Estimated by a model fitted to DFT

- P6/mmm SrPd5(11-21) on Pnma Mg2SiO4(010): ML-r2SCAN+rVV10 (remark: this method failed a lab check: work of separation) ideal work of separation (W_sep) 1.47 J m⁻²